# Approximate values from a learned model for known or invented materials

[ML-DFT (r2SCAN)] monoclinic CaGeO3 [C2/c, #15], neutral calcium vacancy defect, Ca-rich: formation energy before relaxation = 12.3 eV
[ML-DFT (r2SCAN)] monoclinic F4H8Sb4Si [P21/m, #11]: total magnetic moment per atom = 0.000 Bohr magnetons per atom
[ML-DFT (r2SCAN)] orthorhombic Au2BaP4 [Fddd, #70]: hydrostatic pressure coefficient of the energy gap = -1 meV/GPa
[ML-DFT (r2SCAN)] tetragonal Au4CaGa3Sr2 [P-4m2, #115]: density of states at the Fermi level = 0.498 per eV per atom